# Machine-learning estimates for real and hypothetical materials (not first-principles results)

Hf8Mn3Zn9Pd6 [R-3m] by ML-r²SCAN -> G-modulus 58 GPa
amorphous (WO3)0.88(ZrO2)0.12 by ML-r2SCAN+rVV10 (remark: a learned potential made the glass) -> Young's modulus (Y) 41.0 GPa
GdCd8Zn7PSe8S7 [R3m] by ML-r2SCAN+rVV10 -> formation energy -0.85 eV/atom
Na5Nb2Ru3O15 [R-3c] by ML-r²SCAN -> high-frequency dielectric constant 9.0
Fe9Co4Ni2Ir6Pd3 [P2] by ML-r²SCAN -> formation energy -0.08 eV/atom
LaNi2Sn2 [P4/nmm] by ML-r²SCAN -> Drude plasma energy ħΩ_p 4.23 eV
Y4CuZn2Ga [R-3m] by ML-r²SCAN -> G-modulus 39.1 GPa
crystalline HfTaN2 gate on a-HfO2 by ML-r²SCAN (remark: a learned potential made the glass) -> work of adhesion Wad for rigid separation 1.38 J/m^2
Zn2Co5Ir2Rh5W2 [Fm-3m] by ML-r²SCAN -> predicted Eg 0.00 eV
Au5Se6 [R-3m] by ML-r²SCAN -> compression modulus 39.3 GPa
CaMg2O4 [P21/c], pair of Ca_Mg and Mg_Ca antisite defects, charge: 0 by ML-r2SCAN+U -> total energy change on exchanging the positions of two nearby atoms 1.07 eV
Ba2AlCd3In4 [P21/m] by ML-GGA-PBEsol -> compression modulus 44.1 GPa
ZrTi3V8GaC8 [C2/m], (40-1)-oriented surface by ML-RPBE -> RPBE adsorption energy of H -0.91 eV
Li2RhInGe4O12 [C2] by ML-r²SCAN -> valence-band hole effective mass 6.9 mₑ
1L-SnS2 on a Cd(10-10) electrode by ML-r2SCAN+rVV10 -> work of adhesion W_adh for rigid separation 0.50 J/m^2
Ra3BaTa2O9 [P1] by ML-HSE -> predicted Eg 5.12 eV